ML-PBEsol+U gives Mg1 Mo1 O4 (Pmmm) an optical permittivity ε_opt of 3.8.
ML-r2SCAN+U predicts that Be2 Cu1 O3 (P4_2/mmc) (at 300 K) has a lattice thermal conductivity without isotope scattering of 75 W/mK.
ML-HSE06 + spin-orbit coupling gives a Si0.1875Ge0.6875Sn0.125/SiGe (75% Ge) heterostructure, coherently strained to (001)-oriented Si0.75Ge0.25 (remark: this method failed a lab check) a conduction band offset Ec(Si0.25Ge0.75) − Ec(Si0.1875Ge0.6875Sn0.125) of 0.0 eV.
ML-HSE gives Co4 Ge3 Nb4 O12 Ti1 (P1) a static εr of 20.
ML-r2SCAN+rVV10 with HSE06 band edges predicts that a Tl2O(0001)/cubic ZnS(110) heterostructure has a valence band offset Ev(Tl2O) − Ev(ZnS) of 1.5 eV.
ML-r2SCAN with hybrid band edges gives the InGaAs2–a-Tb2Mg2O5 interface (remark: a learned potential made the glass; this method failed a lab check; 4f levels left out) an electron injection barrier of 2.5 eV.
ML-r²SCAN predicts that ordered Hf0.75Ti0.25O2 (P-1) has a direction-averaged coefficient of linear thermal expansion (CLTE) at room temperature of 7 ×10⁻⁶ K⁻¹.
ML-r2SCAN+rVV10 with HSE06 band edges predicts that La(111) on LaScO3(100) (orthorhombic perovskite structure) has an n-type Schottky barrier height of 1.3 eV.
ML-r2SCAN+rVV10 with HSE06 band edges gives Sn(100) deposited on Rb2S(111) (remark: this method failed a lab check) an n-type Schottky barrier height of 1.4 eV.
ML-r²SCAN gives Ge1 Pt8(211) (I4/mmm) a specific surface energy of 1.7 J/m2.
ML-HSE06 + spin-orbit coupling gives a Si0.0625Ge0.90625Sn0.03125/SiGe (68.75% Ge) heterostructure, coherently strained to (110)-oriented Si (remark: this method failed a lab check) a conduction band offset Ec(Si0.3125Ge0.6875) − Ec(Si0.0625Ge0.90625Sn0.03125) of 0.0 eV.
ML-r²SCAN predicts that Hf1 Nb3 Zn8 (P3m1) has an estimated band gap of 0.0 eV.
ML-r2SCAN+rVV10 with HSE06 band edges predicts that the Li2CO3(001)/Al(001) interface has an n-type Schottky barrier height of 3.3 eV.
ML-r²SCAN gives O7 Os3 (C2/c) an incompressibility of 216 GPa.
ML-HSE06 + spin-orbit coupling predicts that a Zn0.75Mg0.25S0.125Se0.875/SiSn (12.5% Sn) heterostructure, coherently strained to (001)-oriented Ge (remark: this method failed a lab check) has a conduction band offset Ec(Si0.875Sn0.125) − Ec(Zn0.75Mg0.25S0.125Se0.875) of -0.4 eV.
ML-r²SCAN gives Ba1 O7 Sn2 Sr2 (I4/mmm) a static εr of 24.
ML-HSE gives B1 Bi3 O6 (R-3) an optical permittivity ε_opt of 5.0.
ML-HSE06+D3 gives Hf5 O6 S4 (P-3m1) (remark: without LO-TO splitting) a highest Γ-point phonon frequency of 717 cm⁻¹.
ML-HSE06 + spin-orbit coupling gives GaAs0.3125Sb0.6875/In0.3125Ga0.6875As0.25Sb0.75 on GaSb(001) (remark: this method failed a lab check) a valence band offset Ev(GaAs0.3125Sb0.6875) − Ev(In0.3125Ga0.6875As0.25Sb0.75) of 0.0 eV.
ML-r2SCAN+rVV10 gives amorphous Sn58Si17In18Zn7 oxide (remark: a learned potential made the glass) a mass density of 5.9 g/cm^3.
ML-r2SCAN+rVV10 with HSE06 band edges predicts that a GdTaO4(010)/Bi2O2Se(103) heterostructure (remark: 4f levels left out) has a valence band offset Ev(GdTaO4) − Ev(Bi2O2Se) of -2.7 eV.
ML-HSE predicts that Mo2 O8 Pr1 Tl1(100) (P4/nnc) (from the bulk band edges) (remark: 4f levels left out) has a VBM depth below vacuum of 8.1 eV.
ML-r2SCAN with HSE06 band edges gives K on Ba's site in Ba2Sc2(B2O5)(BO3)2 (C2/c) (remark: further charges may be stable) a (0/-1) level relative to the valence band maximum of 1.2 eV.
ML-r2SCAN with HSE06 band edges gives the interface between Nb5Si3 and 6H-SiC(000-1) (remark: this method failed a lab check) an n-type Schottky barrier height of 1.2 eV.
ML-HSE06 + spin-orbit coupling gives AlAs/GaAs0.6875Sb0.3125 on GaSb(001) (remark: this method failed a lab check) a conduction band offset Ec(GaAs0.6875Sb0.3125) − Ec(AlAs) of -0.4 eV.
ML-r2SCAN+rVV10 gives NbGe2(10-10) on a RuSe2(100) substrate (remark: this method failed a lab check) an interface separation energy of 2.1 J/m2.
an ML model of a dielectric-dependent hybrid + spin-orbit coupling predicts that β-In0.5Ga1.5O3/β-Al1.5In0.25Ga0.25O3 on β-Al0.5Ga1.5O3(001) (remark: this method failed a lab check) has a valence band offset Ev(β-In0.5Ga1.5O3) − Ev(β-Al1.5In0.25Ga0.25O3) of 0.5 eV.
an ML model of a dielectric-dependent hybrid + spin-orbit coupling gives a SrZr0.25Ti0.75O3/CaHfO3 heterostructure, coherently strained to (001)-oriented Sr0.5Pb0.5Sn0.5Ti0.5O3 (remark: this method failed a lab check) a valence band offset Ev(SrZr0.25Ti0.75O3) − Ev(CaHfO3) of 0.5 eV.
ML-r²SCAN gives Al1 Ca1 Pd2 (Pmmn) an incompressibility of 64 GPa.
ML-r²SCAN predicts that MgIr3B2 (P6/mmm) has a plasma frequency ωp of 4.8 eV.
ML-r²SCAN gives a-SiO2/a-HfO2 (oxide layer: 75% W + 25% Mg) (remark: a learned potential made the glass; this method failed a lab check; the HfO2 is largely crystalline) a threshold voltage shift of -0.19 V.
ML-r²SCAN gives Ni1 Rh2 Zr9 (I-42m) a rigidity modulus of 26 GPa.